Predictions of a model fitted to DFT for real and hypothetical materials (not calculations):

tetragonal BaYCuGaO$_{5}$ [P4mm, No. 99], 300 K | ML-r2SCAN+U | κ$_{L}$ (isotopically pure) 4.3 W/(m·K)
Au(001) on Zr-ended CaZrO3(010) (orthorhombic perovskite structure) | ML-r2SCAN+rVV10 with HSE06 band edges | n-SBH 2.83 eV
amorphous Sb36Ge24Se40 | ML-r2SCAN+rVV10 (remark: a learned potential made the glass) | ΔE$_{form}$ -0.06 eV/atom
rhombohedral scandium cobalt sulfide (Sc$_{2}$CoS$_{4}$) [R$\bar{3}$m, No. 166], Sc–Co antisite pair, charge: 0 | ML-r2SCAN+rVV10 | energy required to interchange two atoms on nearby lattice sites 0.37 eV
Cr(110)/single-layer Bi$_{2}$Se$_{3}$ junction | ML-r2SCAN+rVV10 with HSE06 band edges (remark: this method failed a lab check) | n-SBH -0.47 eV
tetragonal MgAlIn intermetallic [I4/mmm, No. 139], (102)-oriented surface | ML-DFT (r2SCAN) | E$_{surf}$ 0.63 J/m2
amorphous SiO2/HfO2 with an oxide layer of 75% Gd and 25% U | ML-DFT (r2SCAN) (remark: a learned potential made the glass; this method failed a lab check; the HfO2 is largely crystalline) | gate threshold voltage shift -0.306 V
Hf(0001)/GaN(10$\bar{1}$0) interface | ML-r2SCAN+rVV10 with HSE06 band edges | n-SBH 0.89 eV